Estimated by a model fitted to DFT

Calculations on a BaZrO3(110)/CdF2(110) stack with ML-estimated r²SCAN+rVV10 yield a work of separation of 1.64 J/m².
With ML-estimated r²SCAN+rVV10, we obtain for TiAl(101) on LiGaO2(010) (β-NaFeO2 structure) (remark: this method failed a lab check: a work of adhesion's change between two substrates) a work of separation of 2.32 J/m².